However they are worded, all statements below give machine-learned estimates of the named method's results, not calculations or measurements. Some random noise has been added.

As for the C_Al–Wᵢ complex in B3 AlAs, the E_b (neutral pair from neutral constituents, positive means attraction) with ML-HSE06 hybrid DFT comes out at 2.9 eV.
This section concerns a complex of W replacing B and an interstitial Pt atom in hexagonal BN, whose binding energy for neutral defects (> 0 is attractive) in ML-HSE06 hybrid DFT is 1.9 eV.
At the ML-HSE06 hybrid DFT level, the E_bind (neutral pair from neutral constituents, positive = bound) for an As–Cr defect pair (As_O–Cr_i) in fluorite ceria is 1.8 eV.
Method: ML-HSE06 hybrid DFT; property: binding energy of the complex for neutral pair from neutral constituents (positive = bound); structure: yttrium at the gallium position paired with an iron interstitial in InGaZnO4 (P2/m, an ordered alloy); value: 0.4 eV.
The table lists the ML-HSE06 hybrid DFT binding energy Eb (isolated defects minus complex) for neutral defects for the vacancy–Re complex (V_Al–Re_Al) in wurtzite AlN (P6_3mc, hexagonal) as 2.68 eV.
For reference, the ML-HSE06 hybrid DFT binding energy (positive if they attract) (between neutral defects) for the complex formed by a substitutional In impurity at the Ti site and the Ti self-interstitial in anatase TiO<sub>2</sub> (I4<sub>1</sub>/amd, #141) is about 3.9 eV.
Question: For a C-on-La substitution complexed with a Ru-on-Al substitution in rhombohedral perovskite lanthanum aluminum oxide, what is the binding energy E_b (neutral defects, positive means attraction) in ML-HSE06 hybrid DFT? Answer: 0.5 eV.
Note on N on P's site next to Ni on Ga's site in zinc-blende GaP (F-43m): Eb (positive means attraction) for neutral pair from neutral constituents with ML-HSE06 hybrid DFT is 0.2 eV.
